Properties predicted by machine learning for real and hypothetical materials (not first-principles results).

We ran ML-r2SCAN on O7Sb3Ta (No. 20) and found that its ε_∞ (r2SCAN) is 5.81.

When As2NdO8Sm (No. 180) is calculated with ML-r2SCAN, the clamped-ion dielectric permittivity ε(∞) is 3.17.

We ran ML-r2SCAN on Cd8Be8O15S (Cmmm) and found that its clamped-ion dielectric permittivity ε(∞) is 4.20.

When AgBaSeTe2Y (No. 63) is calculated with ML-r2SCAN and r2SCAN+rVV10, the clamped-ion dielectric permittivity ε(∞) is 7.60.

We ran ML-r2SCAN on Li2MgO4Pb (No. 119) and found that its clamped-ion dielectric permittivity ε(∞) is 4.46.

We ran ML-HSE06 on C6H4ClIO (No. 14) and found that its clamped-ion dielectric permittivity ε(∞) is 3.17.

When CaNbO2N (Pmc21) is calculated with ML-HSE06, the clamped-ion dielectric permittivity ε(∞) is 5.80.

We ran ML-r2SCAN and r2SCAN+rVV10 on RaCdSiS4 (P21/m) and found that its clamped-ion dielectric permittivity ε(∞) is 4.75.